# Learned estimates of DFT results for materials that may not exist (not calculations)

ML-r²SCAN+rVV10 run on amorphous In53Ga35Hf12 oxide (remark: a learned potential made the glass) finished: average cation coordination number = 5.4
ML-r²SCAN+rVV10 run on amorphous silicon yttrium oxide (Si0.5Y0.5O1.75) (remark: a learned potential made the glass) finished: average cation coordination number = 5.3
ML-r²SCAN+rVV10 run on amorphous La46Hf45Zr9 oxynitride with 10% N (remark: a learned potential made the glass) finished: average cation coordination number = 6.4
ML-r²SCAN+rVV10 run on amorphous hafnium yttrium silicon oxide (Hf0.75Y0.18Si0.07O1.91) (remark: a learned potential made the glass) finished: average cation coordination number = 6.3